These calculated values have been blurred a little, so none is exact.

With the approximate HSE06 + spin-orbit coupling functional, the E$_v$(Cd$_{0.3125}$Mg$_{0.6875}$S) - E$_v$(Ge) for the interface of Mg$_{0.6875}$Cd$_{0.3125}$S with Ge, strained to Ge (110) works out to -2.6 eV.
In this work, the E$_{seg}$ relative to the bulk for In for Si in plane 4 (site 1, with 4 Si as neighbours) at a contact of amorphous Mo0.33Si0.67 on Si, sample 2 at the approximate HSE06 + spin-orbit coupling level is -0.61 eV.
At the approximate HSE06 + spin-orbit coupling level, the E$_v$(In$_{0.3125}$Ga$_{0.6875}$P) - E$_v$(GaAs$_{0.125}$P$_{0.875}$) for In0.3125Ga0.6875P/GaAs0.125P0.875 on AlP(001) is 0.09 eV.
For the (Au$_\text{Si}$ + Fe$_\text{i}$) complex in diamond cubic elemental silicon (Fd-3m) (remark: at or just beyond a band edge in HSE06), approximate hybrid DFT (HSE06) gives the charge-state transition level (1-/2-) under the CBM as about -0.07 eV.
Approximate r2SCAN+rVV10 predicts the work of separation for 4H SiC(10-10) on Pm-3m CsPbF3(100) to be 0.69 J/m².
The solute segregation energy at the strongest trapping site that approximate DFT (r2SCAN) assigns to cobalt containing dissolved nickel at 400 kelvin is about -0.46 eV.
At the approximate DFT (r2SCAN) level, the charge-state transition level (1+/0) referenced to the VBM for the (Al$_\text{Ga}$ + Mg$_\text{Ga}$) complex in β-gallia (C2/m) is 0.06 eV.
Density functional theory with approximate DFT (r2SCAN) puts the segregation free energy at grain boundaries (ΔF$_{seg}$) for platinum containing dissolved tin at 700 kelvin at -0.01 eV.
In approximate hybrid DFT (HSE06), the charge-state transition level (0/1-) referenced to the VBM associated with the (Ga$_\text{Si}$ + Ga$_\text{Si}$) complex in c-elemental silicon is about 0.26 eV.
For a system consisting of a Zr$_5$Si$_3$ contact on Si(100), with segregated Sb (remark: this method failed its lab check), the approximate r2SCAN with HSE06 band edges hole barrier height is about 0.71 eV.
The hole barrier height obtained with approximate r2SCAN+rVV10 with HSE06 band edges for hexagonal Re(10-11) on tetragonal ZnSiAs$_2$(110) (remark: this method failed a lab check: a barrier's change between two metals on one substrate) is 0.7 eV.
The migration barrier in all three dimensions for Mg-vacancy-assisted migration of Mg-site Sn in rocksalt magnesia (Fm-3m, charge state 0), according to approximate hybrid DFT (HSE06), is about 3.3 eV.
